Learned estimates of DFT results for possibly hypothetical materials (not calculations)

Q: What does ML-DFT-HSE06 give for Rb3MnBr5 (I4/mcm, #140)?
A: The high-frequency dielectric constant is 2.74.

Task: estimate the ML-DFT-r2SCAN result for a LuAuSi(11-22) slab (P63mc, #186).
Answer: surface formation energy 1.37 J m-2

Task: estimate the ML-DFT-r2SCAN result for Ir6RhPt2Au (R3, #146).
Answer: free-carrier plasma frequency 5.18 eV

Q: What does ML-r2SCAN+rVV10 give for Pm-3m LaMg(110) on P63/mmc Mo2GaC(10-10) (remark: this method failed a lab check)?
A: The ideal work of separation is 2.22 J m-2.

Q: What does ML-r2SCAN+rVV10 give for the La(111)/SiO2(100) (rutile type) interface (remark: this method failed a lab check)?
A: The ideal work of separation is 0.92 J m-2.

Q: What does ML-r2SCAN+rVV10 give for the rhombohedral InF3(0001)/trigonal CaCd2P2(0001) interface (remark: this method failed a lab check)?
A: The ideal work of separation is 0.84 J m-2.

Task: estimate the ML-DFT-r2SCAN result for BaSrYCu4O8 (Amm2, #38).
Answer: free-carrier plasma frequency 2.38 eV

Q: What does ML-DFT-r2SCAN give for a SrZr2CuP2Ir(11-23) slab (P-6m2, #187)?
A: The work function is 3.45 eV.

Q: What does ML-DFT-r2SCAN give for FeV4Ag2 (R-3m, #166)?
A: The formation energy from the elements is 0.12 eV atom⁻¹.

Q: What does ML-r2SCAN+U and HSE06 give for CaMg30CrO32 (P4/mmm, #123)?
A: The total (electronic + ionic) dielectric constant is 10.3.

Q: What does ML-r2SCAN+rVV10 give for C15H12AuNO2 (P-1, #2)?
A: The effective mass of electrons is 4.7 mₑ.

Task: estimate the ML-DFT-r2SCAN result for a neutral C vacancy in Sc2TiC3 (Immm) (C-rich).
Answer: E_f 0.01 eV

Task: estimate the ML-r2SCAN+rVV10 with HSE06 band edges result for Pm-3m CsAu(110) on Pm-3m SrTiO3(110).
Answer: VBO (CsAu relative to SrTiO3) 2.28 eV

Task: estimate the ML-DFT-r2SCAN result for SrAuF4 (I4/mcm, #140) (at 300 K).
Answer: lattice thermal conductivity κ_pure of isotopically pure material 3.3 W/(m K)

Q: What does ML-r2SCAN with HSE06's shift give for amorphous Si0.44Na0.34P0.22O1.6 (remark: a learned potential made the glass; this method failed a lab check)?
A: The estimated Tauc gap is 6.50 eV.

Q: What does ML-DFT-r2SCAN give for AlFe12Ag7Se2S21 (P21)?
A: The estimated band gap Eg is 0.81 eV.